Machine-learned estimates follow: all values approximate what the named method would give, and none is a calculation or measurement. Some random noise has been added.

Within the surrogate r2SCAN approximation, the interfacial segregation energy for an interface between HfGe2 and Si(001) containing an interstitial Mo atom (remark: an idealized interface) takes the value about -1.7 eV.
The surrogate r2SCAN value of the segregation energy (dopant energy at the best interface site minus that inside the semiconductor) for the Nb interstitial where ErBi meets Si(111) (remark: an idealized interface) is -1.8 eV.
This section concerns an extra Pd atom between lattice sites sitting between the W film and the Si(001) surface (remark: an idealized interface), whose interface segregation energy (referenced to the dopant inside the semiconductor, negative if the best interface site attracts it) in surrogate r2SCAN is -1.39 eV.
The entry for N on a host lattice site at the Si(111) face beneath a layer of Sc5Si3 (remark: an idealized interface) records the surrogate r2SCAN minimum segregation energy (interface minus semiconductor interior, at the most favourable site) as -3.00 eV.
With the surrogate r2SCAN functional, the interfacial dopant segregation energy for PtSn4 (relaxed from COD 1522862) on Si(110) with the Sn_Si substitutional defect at the interface (remark: an idealized interface) works out to -0.4 eV.
Question: For Bi at a site normally held by Si at the interface that SiGe(110) forms with Er2Pt (remark: an idealized interface), what is the segregation energy per dopant atom in surrogate r2SCAN? Answer: about -1.5 eV.
Method: surrogate r2SCAN; property: segregation energy; structure: a single Hf interstitial at the amorphous CaO/Si(001) interface (remark: an idealized interface; a learned potential made the glass); value: about -4.5 eV.
If surrogate r2SCAN is used for interstitial S in the interfacial region of HfRh/Si(001) (remark: an idealized interface), the resulting segregation energy is -2.29 eV.
For the best-site segregation energy (interface minus semiconductor interior) for Mn at an interstitial site placed at the LaGa2-on-Si(001) interface (remark: an idealized interface), the surrogate r2SCAN value is -2.0 eV.
Applied to substitutional Al at an interface site in the SrSi/Ge(001) stack (remark: an idealized interface), surrogate r2SCAN gives the interface segregation energy as -0.8 eV.
The short answer is that the surrogate r2SCAN dopant segregation energy (best interface site relative to the semiconductor interior, negative if the interface is preferred) for interstitial Sc where ZrPt3 meets Si(111) (remark: an idealized interface) is about -1.88 eV.
The table lists the surrogate r2SCAN interfacial segregation energy for a single Be atom replacing Si at the Si(001) face beneath a layer of La5Si3 (remark: an idealized interface) as about -1.56 eV.
For P occupying one Si site at the RhSi (FeSi type)/Si(110) interface (remark: an idealized interface), the segregation energy (minimum dopant energy over interface sites minus its energy within the semiconductor) at the surrogate r2SCAN level of theory is -0.80 eV.
Our surrogate r2SCAN estimate of the minimum segregation energy (interface minus semiconductor interior, at the most favourable site) for vanadium at an interstitial site at the Si(110) face beneath a layer of VPt2 (remark: an idealized interface) is -1.7 eV.
For a system consisting of substitutional C at the Ta2C/Si(001) interface (remark: an idealized interface), the surrogate r2SCAN minimum segregation energy (interface minus semiconductor interior, at the most favourable site) is -0.5 eV.
For an interstitial Nb atom at an interface site in the HfOs (relaxed from COD 1523505)/Si(110) stack (remark: an idealized interface), the segregation energy per atom (most stable interface position minus a position inside the semiconductor) at the surrogate r2SCAN level of theory is about -2.4 eV.
